Formula & Space group & Theory & Result \\
\hline
IrAsS & Pca21 & ML-DFT (r2SCAN) & largest harvesting figure 0.18 GPa \\
Dy3CuPdS7 & P63 & ML-DFT (r2SCAN) & distance to the next valence band 0.002 eV \\
monoclinic La$_3$Si$_5$Pd$_3$W$_3$ & P2$_1$/c & ML-DFT (r2SCAN) & lowest plasma frequency 1.66 eV \\
rhombohedral ZnAlPSe & R3m & ML-DFT (r2SCAN) & largest harvesting figure 0.05 GPa \\
hexagonal Sc$_6$CoP$_2$ & P$\bar{6}$2m & ML-DFT (r2SCAN) & longitudinal sound speed 6.53 km/s \\
tetragonal SrCaAs & I4/mmm & ML-r2SCAN+rVV10 & states at the Fermi level 0.086 per eV per atom \\
hexagonal HfMnSi & P$\bar{6}$2m & ML-DFT (r2SCAN) & largest spin moment within a sphere 3.26 μB \\
hexagonal As$_2$Si$_3$O$_9$ & P6$_3$/m & ML-r2SCAN+rVV10 & electron mass (along c) 1.30 m_e \\